# Values estimated by a neural network for materials that may not exist (not calculations)

When NiZrGe2 (P2/c) is calculated with ML-DFT-r2SCAN, the E_form is -0.57 eV/atom.